Neural-network predictions (not first-principles results)

With ML-hybrid DFT (HSE06), we obtain for CsNiPaTe3 [P2_1/m] an estimated bandgap of 0.8 eV.
With ML-HSE06+D3, we obtain for CuC2NH5Br [C2/c] an estimated bandgap of 3.9 eV.
Calculations on Zn4MnSe5 [I-4] with ML-hybrid DFT (HSE06) yield an estimated bandgap of 2.5 eV.
Calculations on Ag2Cr2O7 [P-1] with ML-DD-r2SCANH with spin-orbit coupling yield an estimated bandgap of 2.8 eV.
Calculations on AcSc7Cu14Ge17 [R-3m] with ML-hybrid DFT (HSE06) yield an estimated bandgap of 0.0 eV.
With ML-hybrid DFT (HSE06), we obtain for La2In6Hg3Te4 [P-4m2] an estimated bandgap of 0.0 eV.
With ML-hybrid DFT (HSE06), we obtain for C8H8BiCl3N4 [P-1] an estimated bandgap of 3.6 eV.
With an ML model of an optimally tuned hybrid with spin-orbit coupling, we obtain for Ca2HfCuSnO7 [P-1] an estimated bandgap of 4.3 eV.
Calculations on Mg3In16AgPoSe25 [P1] with ML-hybrid DFT (HSE06) yield an estimated bandgap of 0.5 eV.
Calculations on K5CoO2W [P4/mmm] with ML-hybrid DFT (HSE06) yield an estimated bandgap of 0.6 eV.
With ML-hybrid DFT (HSE06), we obtain for Ra2ScO3F [I4mm] an estimated bandgap of 4.9 eV.
Calculations on Be5Si3F [I4/mcm] with ML-hybrid DFT (HSE06) yield an estimated bandgap of 0.0 eV.
With ML-hybrid DFT (HSE06), we obtain for Sr5Ag2O2 [C2/m] an estimated bandgap of 0.0 eV.
Calculations on K3IrH5 [Pmna] with ML-GW (G₀W₀@r2SCAN) yield an estimated bandgap of 3.2 eV.
Calculations on Rb2CaPbF6 [Fm-3m] with ML-hybrid DFT (HSE06) yield an estimated bandgap of 6.2 eV.
With ML-DD-r2SCANH with spin-orbit coupling, we obtain for Na3Al3Sb4 [Cccm] an estimated bandgap of 1.3 eV.